Estimates from a network trained on simulations for known or invented materials (not calculations)

## Lu4Nb8Ga3N9 in P2
ML-r²SCAN results
vibrational Helmholtz energy A_vib at 100 K: 53 meV/atom

## triclinic LiGeSbTe₃ in P1
ML-r²SCAN+rVV10 results
vibrational Helmholtz energy A_vib at 100 K: 12 meV/atom

## tetragonal MgTcIrO₆ (magnesium technetium iridium oxide) in P4₂nm
ML-r²SCAN results
vibrational Helmholtz energy A_vib at 100 K: 75 meV/atom

## orthorhombic Sr₂ScInTe₅ (strontium scandium indium telluride) in Cmc2₁
ML-r²SCAN+rVV10 results
vibrational Helmholtz energy A_vib at 100 K: 11 meV/atom

## Ca3YSn2Ir3 in Pnma
ML-r²SCAN results
vibrational Helmholtz energy A_vib at 100 K: 18 meV/atom

## BaPb(SO3)2 in C2/c
ML-r²SCAN+rVV10 results
vibrational Helmholtz energy A_vib at 100 K: 68 meV/atom

## Mg2PdO4 in C2/m
ML-r²SCAN results
vibrational Helmholtz energy A_vib at 100 K: 75 meV/atom

## cubic YAuSb (yttrium gold antimonide) in F4̄3m
ML-r²SCAN results
vibrational Helmholtz energy A_vib at 100 K: 10 meV/atom

## orthorhombic V₃O₄ (vanadium oxide) in Fmmm
ML-r²SCAN+U results
vibrational Helmholtz energy A_vib at 100 K: 69 meV/atom

## trigonal Ca₂Ag₃OsO₆ (calcium silver osmium oxide) in P3̄1m
ML-r²SCAN results
vibrational Helmholtz energy A_vib at 100 K: 51 meV/atom

## triclinic SrFe₃N₃O₁₂ in P1
ML-r²SCAN+U results
vibrational Helmholtz energy A_vib at 100 K: 90 meV/atom

## orthorhombic MnCrNi intermetallic in Cmmm
ML-r²SCAN results
vibrational Helmholtz energy A_vib at 100 K: 35 meV/atom